Surrogate-model predictions

Within ML-HSE06, S on N's site next to interstitial Be in wurtzite GaN (P63mc) (remark: shallow levels aren't counted) is found to have a (3+/1+) thermodynamic transition level below the conduction band edge of 0.38 eV.